Machine-learning estimates, not calculations

We ran ML-estimated r²SCAN+rVV10 on Pa-3 CuS2(100) on Pca21 ZrO2(100) (remark: this method failed a lab check: work of separation) and found that its work of separation is 0.4 J/m^2.

We ran ML-estimated r²SCAN+rVV10 on Fm-3m Pb(100) on P63/mmc Nb4AlC3(0001) and found that its work of separation is 2.4 J/m^2.

When P6/mmm YSi2(11-20) on Pbam Pb3O4(110) is calculated with ML-estimated r²SCAN+rVV10 (remark: this method failed a lab check: work of separation), the work of separation is 1 J/m^2.

We ran ML-estimated r²SCAN+rVV10 on Fe(110) bonded to NbSi2(11−21) (C40 structure) (remark: this method has passed no lab check, and failed one on pairs that react) and found that its work of separation is 4.1 J/m^2.

When ScPd3(100) with a ZrTe3(001) overlayer is calculated with ML-estimated r²SCAN+rVV10, the work of separation is 2 J/m^2.

We ran ML-estimated r²SCAN+rVV10 on cubic ZnS(100) with a WB(001) overlayer (remark: this method failed a lab check: work of separation) and found that its work of separation is 1 J/m^2.

We ran ML-estimated r²SCAN+rVV10 on Nb4AlC3(0001) with an IrSi(010) overlayer and found that its work of separation is 4.8 J/m^2.

When Pmmn RuB2(110) on Fm-3m Al(100) is calculated with ML-estimated r²SCAN+rVV10, the work of separation is 2.8 J/m^2.

We ran ML-estimated r²SCAN+rVV10 on Rh(001) bonded to Sc2Si2O7(110) (thortveitite structure) (remark: this method failed a lab check: a work of adhesion's change between two substrates) and found that its work of separation is 1.2 J/m^2.

We ran ML-estimated r²SCAN+rVV10 on Rh2O3(001) with an Au(111) overlayer (remark: this method failed a lab check: work of separation) and found that its work of separation is 1.8 J/m^2.

We ran ML-estimated r²SCAN+rVV10 on Sr(0001) with a LiZn(100) overlayer and found that its work of separation is 1.1 J/m^2.

We ran ML-estimated r²SCAN+rVV10 on Sr2PdO3(001) with a Li(110) overlayer (remark: this method failed a lab check: work of separation) and found that its work of separation is 1.2 J/m^2.

We ran ML-estimated r²SCAN+rVV10 on PdTe(10-10) with a Zn(0001) overlayer and found that its work of separation is 0.9 J/m^2.

We ran ML-estimated r²SCAN+rVV10 on ZrOS(110) with a Pt(111) overlayer (remark: this method failed a lab check: work of separation) and found that its work of separation is 1.8 J/m^2.

When Ir(001) on B-ended NbB2(0001) (aluminium diboride structure) is calculated with ML-estimated r²SCAN+rVV10 (remark: this method has passed no lab check, and failed one on pairs that react), the work of separation is 5.2 J/m^2.

When BP(110) with a Ho(0001) overlayer is calculated with ML-estimated r²SCAN+rVV10 (remark: this method failed a lab check: work of separation), the work of separation is 3.1 J/m^2.

We ran ML-estimated r²SCAN+rVV10 on Fd-3m HfMo2(111) on I4/mmm TiGa3(101) and found that its work of separation is 4.3 J/m^2.

When Li(110) bonded to Sr-terminated SrMoO3(001) (cubic perovskite structure) is calculated with ML-estimated r²SCAN+rVV10 (remark: this method has passed no lab check, and failed one on pairs that react), the work of separation is 1.1 J/m^2.

We ran ML-estimated r²SCAN+rVV10 on cubic CdSe(110) with a Pd2B(010) overlayer (remark: this method failed a lab check: work of separation) and found that its work of separation is 1.1 J/m^2.

We ran ML-estimated r²SCAN+rVV10 on Fm-3m LuN(100) on I4/mmm Na2HgO2(110) and found that its work of separation is 1 J/m^2.

We ran ML-estimated r²SCAN+rVV10 on Aea2 Si2CN4(100) on Fm-3m CaO(100) and found that its work of separation is 1.6 J/m^2.

We ran ML-estimated r²SCAN+rVV10 on CaBr2(110) with a TaB2(10-11) overlayer (remark: this method failed a lab check: work of separation) and found that its work of separation is 0.4 J/m^2.

We ran ML-estimated r²SCAN+rVV10 on Sn2S3(001) with a TaO2(110) overlayer (remark: this method failed a lab check: work of separation) and found that its work of separation is 0.7 J/m^2.

When Pnma NiGe(101) on Cmcm LaRh(010) is calculated with ML-estimated r²SCAN+rVV10, the work of separation is 2.5 J/m^2.

We ran ML-estimated r²SCAN+rVV10 on Os(10-11) with a TaSe3(001) overlayer and found that its work of separation is 2.4 J/m^2.

We ran ML-estimated r²SCAN+rVV10 on NbGe2(0001) with a MoP(10-11) overlayer and found that its work of separation is 3.8 J/m^2.

We ran ML-estimated r²SCAN+rVV10 on InP(110) with a CsAu(110) overlayer and found that its work of separation is 0.6 J/m^2.

When AlGaN2(110) [wurtzite (10-10)] with a Ta(100) overlayer is calculated with ML-estimated r²SCAN+rVV10 (remark: this method failed a lab check: work of separation), the work of separation is 3 J/m^2.

When InAs(110) with a BaNb7O9(001) overlayer is calculated with ML-estimated r²SCAN+rVV10 (remark: this method failed a lab check: work of separation), the work of separation is 0.7 J/m^2.

We ran ML-estimated r²SCAN+rVV10 on NbGe2(10-11) with a ZrSiSe(001) overlayer and found that its work of separation is 0.9 J/m^2.

We ran ML-estimated r²SCAN+rVV10 on Pt(110) with a K(100) overlayer and found that its work of separation is 2.1 J/m^2.

When Ta2B(001) with a Sr(10-11) overlayer is calculated with ML-estimated r²SCAN+rVV10, the work of separation is 2.1 J/m^2.